Estimated by a model fitted to DFT

Formula & Space group & Case & Method & Migration barrier [eV] \\
\hline
ZrSiO4 & I41/amd & Hf migration by the interstitial mechanism, zircon-type, charge +2 & surrogate r2SCAN & 0.72 \\
θ-alumina & - & diffusion of interstitial Mn, 1+ charge state & surrogate HSE06 & 0.36 \\
tetragonal zirconia & - & diffusion of interstitial Ag, neutral charge state & ML-estimated r2SCAN & 1.27 \\
zincblende gallium arsenide & - & diffusion of interstitial Mn, 3+ charge state & ML-estimated HSE06 & 0.94 \\
AlAs & F-43m & Zn migration by the interstitial mechanism, zinc-blende, charge +2 & ML-predicted HSE06 & 0.46 \\
TiO2 & P42/mnm & Lu migration by the vacancy mechanism, rutile, on Ti's site, paired with a vacancy of Ti, charge -5 & surrogate r2SCAN & 2.1 \\
Si & Fd-3m & Ga migration by the interstitial mechanism, diamond-cubic, charge -1 & ML-predicted HSE06 & 0.97 \\
bulk 2H-tungsten diselenide & - & diffusion of interstitial Cr, 2+ charge state & ML-estimated r2SCAN & 1.06 \\